ML-hybrid DFT (HSE06) gives MgLuAlO₄ (space group No. 74) a predicted bandgap of 5.43 eV.

ML-DFT (r2SCAN) predicts that a dilute Sn solute in W (space group I4/mmm) has a ΔH_sol (elemental solute reference) of 1.99 eV.

ML-r²SCAN with HSE06 band edges predicts that Si(110) covered by ZrIr₃ (remark: this method failed a lab check) has an n-type SBH of 0.54 eV.

ML-HSE06 + spin-orbit coupling gives the junction between AlP and ZnₓMg₁₋ₓSe (x = 0.0625), strained to Zn₀.₈₇₅Cd₀.₁₂₅Se (001) (remark: this method failed a lab check) a conduction band discontinuity ΔEc (positive if higher in Zn₀.₀₆₂₅Mg₀.₉₃₇₅Se) of 0.54 eV.

ML-hybrid DFT (HSE06) predicts that antisite niobium on the scandium sublattice (NbSc) in ScNbO₄ (space group No. 15) (remark: further charges may be stable) has a donor level (+1/0) above Ev of 4.19 eV.

ML-r²SCAN with HSE06 band edges predicts that Pt3Zn on 4H-SiC(000-1) (remark: this method failed a lab check) has an n-type SBH of 1.04 eV.

ML-hybrid DFT (HSE06) gives a fluorine-on-oxygen substitution (FO) in KYO₂ (space group No. 15) (remark: further charges may be stable) an acceptor level (0/-1) above Ev of 5.63 eV.

ML-r²SCAN+U predicts that a neutral vacant palladium site (VPd) in PdNbO₄ (space group No. 15) (Pd-rich regime) has a formation energy E_f of 2.79 eV.

ML-DFT (r2SCAN) gives an isolated Ti impurity in 3C-Ag a ΔH_sol (elemental solute reference) of 0.60 eV.

ML-r²SCAN+rVV10 predicts that CaMgZnAs₂ (space group No. 156) has an isotopically pure average lattice thermal conductivity at 300 K (r2SCAN, BTE) of 4.6 W/(m K).

ML-r²SCAN with HSE06 band edges gives a vacant oxygen site (VO) in RbTcO₄ (space group No. 23) (remark: further charges may be stable) a donor level (+1/0) above Ev of 2.87 eV.

ML-r²SCAN, without spin-orbit coupling, over all directions gives Ac₂Hf₂O₇ (space group No. 160) a conduction-band effective mass of 0.59 m_e.